Please note that all values here are machine-learned estimates of the indicated method's results, not actual calculations or measurements. Some random noise has been added.

In the ML-r2SCAN description of one Mo atom in an interstitial position where Cu3Se2 (relaxed from COD 9009856) meets Si(001) (remark: an idealized interface), the segregation energy (best interface site versus semiconductor bulk, negative values favour pile-up) is -1.3 eV.
For the pair binding energy (neutral charge states, negative if unbound) of SiGe with the Cd_Si substitutional defect sitting right next to Ru substituting for Si, ML-HSE06 yields 0.07 eV.
The value we adopt for the ML-r2SCAN+rVV10 separation energy per unit area (after relaxation, impurity kept on the side that minimizes the energy) of the In(101)-on-B-ended aluminium diboride-type MgB2(0001) interface carrying S impurities at 2.7e14 cm⁻² (remark: this method has passed no lab check, and failed one on pairs that react) is 2.0 J/m2.
Within the ML-r2SCAN approximation, the segregation energy (minimum dopant energy over interface sites minus its energy within the semiconductor) for the TaB2/SiGe(110) interface with Pd at an interstitial site (remark: an idealized interface) takes the value -1.06 eV.
The table lists the ML-HSE06 pair binding strength (energy by which the neutral pair lies below its separate neutral constituents) for a single Mo atom replacing Ge directly beside the Al_i defect in germanium as 2.6 eV.
In this work, the total binding energy (energy released on assembling the neutral cluster from isolated neutral defects) for a vacancy whose nearest neighbours include two Al and one In in Ge (Fd-3m) at the ML-HSE06 level is 2.2 eV.
Estimated binding energy (energy released when two neutral defects form a neutral pair) for the first-neighbour pair formed by Br occupying one C site and P on the C sublattice in 4H-SiC (ML-HSE06): 0.8 eV.
For a system consisting of the complex formed when one Zn atom in an interstitial position joins the vacancy-dopant cluster S3V in silicon, the ML-HSE06 interstitial detachment energy (cost of moving the added interstitial far from the cluster, all species neutral) is 2.6 eV.
Result for As substituting for Si paired with the Pd_i defect at nearest-neighbour distance in silicon, ML-HSE06 level, association energy (energy released on pairing, with all species neutral): about 0.6 eV.
